Estimated by a model fitted to DFT

We ran estimated r²SCAN+rVV10 on Pa(110) on top of ZrSe2(0001) (remark: this method failed a lab check: work of separation) and found that its work of separation (WoS) is 1.93 J/m2.
We ran estimated r²SCAN+rVV10 on ErMg(110) on top of ScTaO4(110) (remark: this method failed a lab check: work of separation) and found that its work of separation (WoS) is 2 J/m2.
We ran estimated r²SCAN+rVV10 on YRh2(111) on top of LaCd(111) and found that its work of separation (WoS) is 3.93 J/m2.
We ran estimated r²SCAN+rVV10 on Pm-3m TiTc(100) on I4/mcm Cr5B3(112) and found that its work of separation (WoS) is 5.71 J/m2.
When Pnma Ru2Si(001) on Fm-3m VH2(111) is calculated with estimated r²SCAN+rVV10, the work of separation (WoS) is 2.9 J/m2.
We ran estimated r²SCAN+rVV10 on P21/m NbSe3(001) on Fm-3m Cs2PbCl6(100) (remark: this method failed a lab check: work of separation) and found that its work of separation (WoS) is 0.19 J/m2.
When TiSi2(010) [Fddd] on top of Pd(111) is calculated with estimated r²SCAN+rVV10, the work of separation (WoS) is 4.48 J/m2.
When Na(110) on top of KBr(100) is calculated with estimated r²SCAN+rVV10 (remark: this method failed a lab check: work of separation), the work of separation (WoS) is 0.14 J/m2.
We ran estimated r²SCAN+rVV10 on Au(100) on top of PdGa(100) and found that its work of separation (WoS) is 2.41 J/m2.
When Ni(001) on HfSi(111) (FeB structure) is calculated with estimated r²SCAN+rVV10 (remark: this method has passed no lab check, and failed one on pairs that react), the interfacial cleavage energy is 4.51 J/m2.
When P6/mmm ScB2(10-11) on Fd-3m ScNi2(100) is calculated with estimated r²SCAN+rVV10, the work of separation (WoS) is 3.47 J/m2.
We ran estimated r²SCAN+rVV10 on CuGaSe2(110) on top of CaTiO3(100) and found that its work of separation (WoS) is 1.01 J/m2.
We ran estimated r²SCAN+rVV10 on Pnma CaTiO3(100) on Fm-3m Cs2ZrCl6(110) and found that its work of separation (WoS) is 0.41 J/m2.
We ran estimated r²SCAN+rVV10 on I4/mmm WSi2(101) on Cmmm Ta5B6(010) and found that its work of separation (WoS) is 4.31 J/m2.
When a Zn(0001) coating on β-silicon nitride-type Si3N4(10−10) is calculated with estimated r²SCAN+rVV10 (remark: this method failed its lab check), the interfacial cleavage energy is 0.97 J/m2.
When Pm-3m CoAl(100) on Fm-3m Au(111) is calculated with estimated r²SCAN+rVV10, the work of separation (WoS) is 3.36 J/m2.
We ran estimated r²SCAN+rVV10 on I4/mcm Co2B(101) on P42/mnm Bi2MgO6(100) (remark: this method failed a lab check: work of separation) and found that its work of separation (WoS) is 3.42 J/m2.
When F-43m CuI(110) on Pnma Ca2Ge(100) is calculated with estimated r²SCAN+rVV10, the work of separation (WoS) is 0.76 J/m2.
We ran estimated r²SCAN+rVV10 on FeSn(0001) on top of TiIr3(110) and found that its work of separation (WoS) is 4.63 J/m2.
We ran estimated r²SCAN+rVV10 on LaCuO3(01-12) on top of NbRu(110) and found that its work of separation (WoS) is 6.27 J/m2.
We ran estimated r²SCAN+rVV10 on Ni(100) on top of InP(110) (remark: this method failed a lab check: work of separation) and found that its work of separation (WoS) is 2.95 J/m2.
We ran estimated r²SCAN+rVV10 on a W(110) coating on ZnTiO3(10−14) (remark: this method failed a lab check: a work of adhesion's change between two substrates) and found that its interfacial cleavage energy is 2.11 J/m2.
When Cu(111) on top of Tl(0001) is calculated with estimated r²SCAN+rVV10, the work of separation (WoS) is 1.8 J/m2.
When W2B(001) on top of Gd2BiO2(001) is calculated with estimated r²SCAN+rVV10, the work of separation (WoS) is 3.78 J/m2.